ML-r2SCAN gives TbNi2Al in P63/mmc (remark: 4f moments left out) a size of the spin polarisation at Fermi level of 4.9 %.
ML-r2SCAN predicts that Mg4In9Ni3Bi6 in C2/m has a size of the spin polarisation at Fermi level of 1.8 %.
ML-r2SCAN gives Tl3CdRu4O14 in Amm2 a size of the spin polarisation at Fermi level of 0.4 %.
ML-r2SCAN predicts that MgCu2Zn in I4/mmm has a size of the spin polarisation at Fermi level of 4.5 %.
ML-r2SCAN gives Al4Fe2CoNi in P1 a size of the spin polarisation at Fermi level of 0.6 %.
ML-r2SCAN predicts that Co3Ga4 in Im-3m has a size of the spin polarisation at Fermi level of 0.6 %.
ML-r2SCAN gives Lu3Fe2Ti2As in Cmcm a size of the spin polarisation at Fermi level of 2.1 %.
ML-r2SCAN gives NbZn4Fe3CoMoRh20 in Pmn21 a size of the spin polarisation at Fermi level of 0.4 %.